Neural-network predictions for materials that may not exist

Task: estimate the ML-r²SCAN+rVV10 with HSE06 band edges result for a film of BaCu2O2 (001) on BaSnO3 (110).
Answer: band offset VBM(BaCu2O2) − VBM(BaSnO3) 2.2 eV

Q: What does ML-r²SCAN+rVV10 with HSE06 band edges give for a film of cubic GeTe (100) on MgTiO3 (01-12)?
A: The band offset VBM(GeTe) − VBM(MgTiO3) is 4.0 eV.

Q: What does ML-r²SCAN+rVV10 with HSE06 band edges give for a film of GaSe (0001) (P63/mmc) on BaCu2O2 (001), lattice match 2?
A: The band offset VBM(GaSe) − VBM(BaCu2O2) is -0.8 eV.

Q: What does ML-r²SCAN+rVV10 with HSE06 band edges give for I41/amd HfSiO4(101) on I4mm Pb2ZrTiO6(110) [perovskite (100)]?
A: The band offset VBM(HfSiO4) − VBM(Pb2ZrTiO6) is -1.2 eV.

Task: estimate the ML-r²SCAN+rVV10 with HSE06 band edges result for a film of BaSnF6 (01-12) on CaPdF6 (01-12).
Answer: band offset VBM(BaSnF6) − VBM(CaPdF6) -0.9 eV

Q: What does ML-r²SCAN+rVV10 with HSE06 band edges give for a film of ZnGa2O4 (111) on CuInS2 (110)?
A: The band offset VBM(ZnGa2O4) − VBM(CuInS2) is -2.1 eV.

Q: What does ML-r²SCAN+rVV10 with HSE06 band edges give for a film of AgScSe2 (0001) on As2Se3 (010)?
A: The band offset VBM(AgScSe2) − VBM(As2Se3) is 1.3 eV.

Task: estimate the ML-r²SCAN+rVV10 with HSE06 band edges result for a film of K2S3 (110) on Bi2TeO6 (010).
Answer: band offset VBM(K2S3) − VBM(Bi2TeO6) 1.7 eV

Task: estimate the ML-r²SCAN+rVV10 with HSE06 band edges result for a film of tetragonal ZrO2 (100) on BiOF (001).
Answer: band offset VBM(ZrO2) − VBM(BiOF) 0.8 eV

Task: estimate the ML-r²SCAN+rVV10 with HSE06 band edges result for a film of Cu2ZnSnSe4 (100) on SiC2N4 (100).
Answer: band offset VBM(Cu2ZnSnSe4) − VBM(SiC2N4) 1.9 eV

Task: estimate the ML-r²SCAN+rVV10 with HSE06 band edges result for a film of PbClF (001) on MnF2 (100).
Answer: band offset VBM(PbClF) − VBM(MnF2) -1.0 eV

Task: estimate the ML-r²SCAN+rVV10 with HSE06 band edges result for I-42d CuAlSe2(101) on P21/c La2SiO5(100).
Answer: band offset VBM(CuAlSe2) − VBM(La2SiO5) 1.9 eV

Task: estimate the ML-r²SCAN+rVV10 with HSE06 band edges result for a film of CaTiO3 (010) on ScAlN2 (010) [wurtzite (10-10)].
Answer: band offset VBM(CaTiO3) − VBM(ScAlN2) -1.5 eV

Q: What does ML-r²SCAN+rVV10 with HSE06 band edges give for a film of KCl (100) on tetragonal GeO2 (110), lattice match 2?
A: The band offset VBM(KCl) − VBM(GeO2) is 0.8 eV.

Q: What does ML-r²SCAN+rVV10 with HSE06 band edges give for a film of RuSe2 (100) on FeF2 (110)?
A: The band offset VBM(RuSe2) − VBM(FeF2) is 0.2 eV.

Task: estimate the ML-r²SCAN+rVV10 with HSE06 band edges result for a film of RbLuO2 (0001) on Tl2BeF4 (100).
Answer: band offset VBM(RbLuO2) − VBM(Tl2BeF4) 2.0 eV

Q: What does ML-r²SCAN+rVV10 with HSE06 band edges give for a film of BaZnOS (001) on PbTi3O7 (001)?
A: The band offset VBM(BaZnOS) − VBM(PbTi3O7) is 1.1 eV.

Task: estimate the ML-r²SCAN+rVV10 with HSE06 band edges result for a film of BaH2 (001) on Ba2ZrO4 (001).
Answer: band offset VBM(BaH2) − VBM(Ba2ZrO4) 0.8 eV

Task: estimate the ML-r²SCAN+rVV10 with HSE06 band edges result for Fm-3m Cs2PbCl6(111) on P42/mnm ZnH2(100).
Answer: band offset VBM(Cs2PbCl6) − VBM(ZnH2) -1.3 eV

Q: What does ML-r²SCAN+rVV10 with HSE06 band edges give for a film of ScF3 (100) on Ba3In2O6 (001)?
A: The band offset VBM(ScF3) − VBM(Ba3In2O6) is -3.9 eV.

Q: What does ML-r²SCAN+rVV10 with HSE06 band edges give for a film of Bi2Al4O9 (010) on CaO (100)?
A: The band offset VBM(Bi2Al4O9) − VBM(CaO) is -0.8 eV.

Task: estimate the ML-r²SCAN+rVV10 with HSE06 band edges result for Fm-3m K2SiF6(110) on Pmc21 AlGaN2(100) [wurtzite (11-20)].
Answer: band offset VBM(K2SiF6) − VBM(AlGaN2) -4.9 eV

Task: estimate the ML-r²SCAN+rVV10 with HSE06 band edges result for a film of BaSe (100) on Lu2Si2O7 (010).
Answer: band offset VBM(BaSe) − VBM(Lu2Si2O7) 2.3 eV

Task: estimate the ML-r²SCAN+rVV10 with HSE06 band edges result for a film of YF3 (101) on CaO2 (001).
Answer: band offset VBM(YF3) − VBM(CaO2) -4.1 eV

Task: estimate the ML-r²SCAN+rVV10 with HSE06 band edges result for a film of Ag2BaGeS4 (001) on Fe2O3 (01-12).
Answer: band offset VBM(Ag2BaGeS4) − VBM(Fe2O3) 1.5 eV

Q: What does ML-r²SCAN+rVV10 with HSE06 band edges give for a film of BaMg2Bi2 (10-11) on Bi2Al4O9 (100)?
A: The band offset VBM(BaMg2Bi2) − VBM(Bi2Al4O9) is 3.3 eV.

Q: What does ML-r²SCAN+rVV10 with HSE06 band edges give for a film of GaP (100) on LaP (100)?
A: The band offset VBM(GaP) − VBM(LaP) is -0.1 eV.

Task: estimate the ML-r²SCAN+rVV10 with HSE06 band edges result for F-43m AlSb(110) on P-3m1 BaMg2Bi2(0001).
Answer: band offset VBM(AlSb) − VBM(BaMg2Bi2) -0.5 eV

Task: estimate the ML-r²SCAN+rVV10 with HSE06 band edges result for a film of InGaP2 (100) [zincblende (110)] on cubic ZnS (111)A.
Answer: band offset VBM(InGaP2) − VBM(ZnS) 1.1 eV

Task: estimate the ML-r²SCAN+rVV10 with HSE06 band edges result for a film of AlSb (111)B on ScVO4 (101).
Answer: band offset VBM(AlSb) − VBM(ScVO4) 3.8 eV

Q: What does ML-r²SCAN+rVV10 with HSE06 band edges give for a film of Hf2N2S (01-11) on Y2O3 (110)?
A: The band offset VBM(Hf2N2S) − VBM(Y2O3) is 2.7 eV.

Task: estimate the ML-r²SCAN+rVV10 with HSE06 band edges result for a film of La2Si2O7 (001) on cubic CdSe (100).
Answer: band offset VBM(La2Si2O7) − VBM(CdSe) -2.4 eV